These calculated values have been blurred a little, so none is exact

HfO2, Ta on interstitial sites in the +2 charge state, monoclinic, unpaired electrons: 1; approximate r2SCAN; migration barrier (along [1 0 1]): 2.93 eV
InP, 0 state of Ni interstitial, zinc-blende; approximate r2SCAN; kinetic barrier to long-range diffusion (in all three dimensions): 0.43 eV
La2O3, vacancy-assisted Ti on La sites (with V_La) in the -2 charge state, hexagonal; approximate r2SCAN; migration barrier (within the (0 0 1) plane): 2.07 eV
CdTe, Cu in interstitial configuration with charge +1, zinc-blende; approximate r2SCAN; diffusion barrier (in all three dimensions): 0.37 eV
Y$_3$Al$_5$O$_{12}$ (Ia$\bar{3}$d), interstitial vanadium diffusion, garnet, 4+ charge state, unpaired electrons: 1; approximate r2SCAN meta-GGA (remark: In r2SCAN a form with the displaced host atom further from the guest, or the host further rearranged, lies up to 0.2 eV below the lowest compact form); 3D migration energy barrier E$_m$: 1.28 eV
bulk 2H-MoS2, F_i in charge state -1; approximate r2SCAN (remark: r2SCAN's barrier changed by -0.11 eV from the smaller supercell to the larger, so it may not be converged in the cell's size); migration energy (within the (0 0 1) plane): 1 eV
zinc-blende ZnSe, In(i)(+1); approximate r2SCAN; energy barrier for diffusion (excluding formation) (in all three dimensions): 0.27 eV
α-Al2O3, F(O) diffusing via V(O) carrying total charge +3; approximate r2SCAN (remark: The guest and the vacancy have formal charges of one sign, so they may repel, and be kept together only by the definition); long-range migration barrier (in all three dimensions): 1.6 eV
ZnTe, vanadium interstitial migration, neutral charge state, unpaired electrons: 3; approximate r2SCAN (remark: The search reached its limit of time before it had tried every likely hop, so a lower path is likelier than usual; In r2SCAN, at the highest saddle, a mostly filled level lies 0.31 eV above the host's conduction edge, so with that method's gap the defect may not hold this charge there; If the spin changes on the way, to 5 unpaired electrons, the barrier in r2SCAN could be as low as 0.73 eV; If the spin changes on the way, to 5 unpaired electrons, the barrier in HSE06 could be as low as 0.82 eV); migration barrier (in all three dimensions): 1.11 eV
rock-salt MgO, Pd interstitial [+2]; approximate HSE06; migration enthalpy (in all three dimensions): 1.11 eV
Hf0.5Zr0.5O2 in hafnia's polar orthorhombic form, with Hf and Zr in alternate (001) planes, diffusing Ca interstitials [+2]; approximate r2SCAN (remark: r2SCAN's barrier changed by +0.34 eV from the smaller supercell to the larger, so it may not be converged in the cell's size); migration barrier (along [1 0 0]): 1.69 eV
WS2 (P63/mmc), Ag(i) [+1], bulk 2H; approximate HSE06; migration barrier (within the (0 0 1) plane): 0.59 eV
wurtzite AlN, As_N–V_N complex, q = +1; approximate r2SCAN; kinetic barrier to long-range diffusion (within the (0 0 1) plane): 4.72 eV
InGaAs2, Pt(i)(0), ordered zinc-blende; approximate r2SCAN; kinetic barrier to long-range diffusion (in all three dimensions): 0.64 eV
GeO2 (P3121), interstitial Sn in charge state +4, α-quartz; approximate r2SCAN (remark: r2SCAN's barrier changed by -0.35 eV from the smaller supercell to the larger, so it may not be converged in the cell's size); activation energy for migration (along [0 0 1]): 0.93 eV
wurtzite GaN, vacancy-mediated Zn_Ga (V_Ga partner) in the -4 charge state; approximate r2SCAN (remark: The guest and the vacancy have formal charges of one sign, so they may repel, and be kept together only by the definition); rate-limiting migration barrier (within the (0 0 1) plane): 2.26 eV